Machine-learning estimates for known or invented materials.

ML-r2SCAN+rVV10 predicts that Fm-3m Rb2O(111) on P42/mnm MgF2(100), fit 2 (remark: this method failed a lab check) has a work of separation of 0.2 J m-2.
ML-r2SCAN+rVV10 gives the I41md NbP(001)/P42/nmc HfO2(001) interface, lattice match 4 (remark: this method failed a lab check) a work of separation of 2.5 J m-2.
ML-r2SCAN+rVV10 gives the R3m NiS(10-11)/F-43m SiC(110) interface (remark: this method failed a lab check) a work of separation of 2.0 J m-2.
ML-r2SCAN+rVV10 predicts that the Pm-3n Nb3Sn(100)/P-421c Pd4S(001) interface (remark: this method failed a lab check) has a work of separation of 4.7 J m-2.
ML-r2SCAN+rVV10 gives the I4/mcm Mo5Si3(100)/P42/mnm CoF2(101) interface (remark: this method failed a lab check) a work of separation of 1.6 J m-2.
ML-r2SCAN+rVV10 gives Fm-3m PrH2(110) on Pa-3 MgSe2(110) (remark: this method failed a lab check) a work of separation of 2.3 J m-2.
ML-r2SCAN+rVV10 predicts that the I4/m Nb5Se4(110)/Pnma WO3(100) interface (remark: this method failed a lab check) has a work of separation of 1.0 J m-2.
ML-r2SCAN+rVV10 gives I4/m Ti5Se4(100) on I-4 Cu2ZnSnS4(100) (remark: this method failed a lab check) a work of separation of 0.9 J m-2.